Read every value below as a machine-learned estimate of what the stated method would give, not as a calculation or measurement. Some random noise has been added.

Within the surrogate HSE06 approximation, the trap binding energy (last interstitial only, all species neutral, positive if trapped) for α-Ge containing a single Ag interstitial attached to the vacancy-dopant cluster NV takes the value 3.6 eV.
Surrogate HSE06 interstitial trapping energy for an extra Cr atom between lattice sites attached to a dopant-vacancy complex of composition Se3V in diamond-cubic Ge (Fd-3m) (remark: all defects neutral): about 1.6 eV.
The surrogate HSE06 data give the total vacancy-dopant binding energy for a vacancy decorated with one Al and one Se on adjacent substitutional sites in silicon-I (remark: all defects neutral) as 4.1 eV.
In surrogate HSE06, the binding energy of the complex (isolated defects minus complex) for neutral defects associated with the (Wᵢ–Pdᵢ) defect complex in zincblende SiGe (F4̄3m, No. 216, an ordered alloy) is 1.39 eV.
